Surrogate-model predictions

formula, method, remark, result
Fm-3m K2Te(110) on I-42d CuGaS2(101), ML-estimated r2SCAN+rVV10, -, work of interfacial separation 0.69 J m-2
cubic BeSe(110) on an orthorhombic Ag2O3(010) substrate, ML-estimated r2SCAN+rVV10, -, work of interfacial separation 3.23 J m-2
SiC(110) (F-43m) on a cubic PbS(110) substrate, ML-estimated r2SCAN+rVV10, -, work of interfacial separation 1.89 J m-2
I4/mmm WSi2(110) on P-3m1 SnSe2(0001), ML-estimated r2SCAN+rVV10, this method failed a lab check: work of separation, work of interfacial separation 1.16 J m-2
hexagonal Nb3Se4(11-20) on an α-Pt2Si(101) substrate, ML-estimated r2SCAN+rVV10, -, work of interfacial separation 1.18 J m-2
CoAl(110) on top of MoSi-terminated Mo3Si(001), ML-estimated r2SCAN+rVV10, "this method has passed no lab check, and failed one on pairs that react", work of separation (WoS) 4.06 J m-2
cubic CoSi(111) on a rhombohedral PtTe(0001) substrate, ML-estimated r2SCAN+rVV10, -, work of interfacial separation 1.81 J m-2
cubic ScAl3(111) on an AuCu3-type TmIn3(111) substrate, ML-estimated r2SCAN+rVV10, -, work of interfacial separation 1.88 J m-2